Surrogate-model predictions

crystal & functional & remark & result \\
\hline
orthorhombic FeAl6(001)/trigonal CdAs2O6(10-11) stack & surrogate r2SCAN+rVV10 & this method failed a lab check: work of separation & work per unit area to separate the interface into two free surfaces 3.1 J/m^2 \\
hexagonal close-packed Os(0001)/rhombohedral ScBO3(10-11) stack & surrogate r2SCAN+rVV10 & this method failed a lab check: work of separation & work per unit area to separate the interface into two free surfaces 0.9 J/m^2 \\
tetragonal CrO2(100)/cubic BaS(100) stack & surrogate r2SCAN+rVV10 & this method failed a lab check: work of separation & work per unit area to separate the interface into two free surfaces 1.1 J/m^2 \\
tetragonal InGaP2(100) [zincblende (110)]/orthorhombic Na2PtO2(001) stack & surrogate r2SCAN+rVV10 & - & work per unit area to separate the interface into two free surfaces 0.5 J/m^2 \\
hexagonal NbB2(0001)/trigonal Co2AlSi2(01-11) stack & surrogate r2SCAN+rVV10 & - & work per unit area to separate the interface into two free surfaces 4.6 J/m^2 \\
hexagonal Nb3S4(11-20)/chalcopyrite CaGeN2(100) stack & surrogate r2SCAN+rVV10 & this method failed a lab check: work of separation & work per unit area to separate the interface into two free surfaces 1.8 J/m^2 \\
Zr(0001)/Zr-terminated 211 MAX-structured Zr2SnC(0001) interface & surrogate r2SCAN+rVV10 & this method has passed no lab check, and failed one on pairs that react & reversible work per unit area to separate the interface into two free surfaces 3.5 J/m^2 \\
Fm-3m NdSe(100) on Im-3m Cs(100) & surrogate r2SCAN+rVV10 & - & work per unit area to separate the interface into two free surfaces 0.3 J/m^2 \\
Fd-3m TiW(100) [bcc (100)] on Pa-3 MgTe2(100) & surrogate r2SCAN+rVV10 & this method failed a lab check: work of separation & work per unit area to separate the interface into two free surfaces 2.5 J/m^2 \\
hexagonal MoN(11-20)/NiAs-type RhTe(10-10) stack & surrogate r2SCAN+rVV10 & - & work per unit area to separate the interface into two free surfaces 1.6 J/m^2 \\
tetragonal InBi(001)/orthorhombic ScGe(001) stack & surrogate r2SCAN+rVV10 & - & work per unit area to separate the interface into two free surfaces 0.9 J/m^2 \\
orthorhombic TiGe2(001)/rhombohedral Ba3As2O8(0001) stack & surrogate r2SCAN+rVV10 & this method failed a lab check: work of separation & work per unit area to separate the interface into two free surfaces 0.5 J/m^2 \\